Approximate values from a learned model (not calculations).

With ML-r2SCAN meta-GGA, we obtain for CsTlAg6Te4 (cesium thallium silver telluride) (#12) a predicted lowest direct bandgap including spin-orbit interaction of 0.4 eV.